BeGa8Pt3 (100) surface in #5 by ML-PBEsol → surface energy 1.05 J/m²
fcc Cu, dilute Ti impurity by ML-r2SCAN → heat of solution from its element 0.26 eV
CaAgZnSi2 in #119 by ML-r2SCAN → plasma frequency 4.78 eV
SrPdCuZn in #160 by ML-r2SCAN → plasma frequency 5.48 eV
ZrO2-CaO-P2O5 glass (molar ratio 55.9:36.6:7.5) by ML-r²SCAN+rVV10 (remark: a learned potential made the glass) → Young's modulus 96 GPa
KAl2TcPt2O11 in P-1 by ML-HSE06 → estimated band gap 1.95 eV
C41H33Si26 glass (2.447 g/cm3) by ML-r²SCAN+rVV10 (remark: a learned potential made the glass) → formation energy 0.07 eV/atom
PdPt in #123, neutral palladium vacancy (VPd), Pd-rich by ML-r2SCAN → formation energy 0.96 eV
BAs(111)B (F-43m)/HfS2(0001) (P-3m1) interface by ML-r²SCAN+rVV10 (remark: this method failed a lab check) → work of separation 0.37 J/m²
Gd4Ni11In20 in #12 by ML-r2SCAN → phonon-limited resistivity at 300 K 34.9 μΩ cm
NiZnTeO5 in #15 by ML-r2SCAN → static dielectric constant 10.2
amorphous Sb97Zn3 oxide by ML-r2SCAN (remark: a learned potential made the glass) → static dielectric constant 15.2
O-terminated diamond(111) with a CuGa2 overlayer by ML-r2SCAN → interface energy -3.70 J/m²
BaNb4O6(100) (P4/mmm)/Sr3As4(010) (Fdd2) by ML-r²SCAN+rVV10 with HSE06 band edges (remark: this method failed a lab check) → electron barrier 0.42 eV
MoPWO6 in #19 by ML-r²SCAN+U+rVV10 → electron effective mass 2.9 electron masses
Ga2AsSb(110) with a ScPd overlayer by ML-r2SCAN → interface energy 0.01 J/m²